Estimates from a network trained on simulations for materials that may not exist (not simulated directly)

## a-Al2O3 covered by crystalline TiVC2, with 4.5 interfacial O atoms per nm²
ML-DFT-r2SCAN results
remark: a learned potential made the glass
unrelaxed work of separation: 2.60 J/m²